Estimates for ideal, clean interfaces

At the ML-estimated r²SCAN+rVV10 level, tetragonal MoO$_2$(001)/SrHg(100) shows a work of separation W$_{sep}$ of 2.04 J m-2.